Formula & Symmetry & System & Method & Remark & Result \\
\hline
Y2O3 & Ia-3 & Y migration by the vacancy mechanism, charge: 3, path: the easiest & ML-r2SCAN on a learned potential's paths & - & migration barrier 2.5 eV \\
Ruddlesden-Popper Ca3Ti2O7 & - & Tb substituting for Ti & ML-HSE06 & further charges may be stable; 4f levels left out & transition level above valence band (0/-1) 0.8 eV \\
body-centered cubic V (100)/cubic Cu3TaSe4 (100) interface & - & - & ML-r2SCAN+rVV10 with HSE06 band edges & this method failed a lab check & electron barrier 1.1 eV \\
Ca3LuSb2 & C2/m & - & ML-r2SCAN+rVV10 & - & formation energy -0.9 eV/atom \\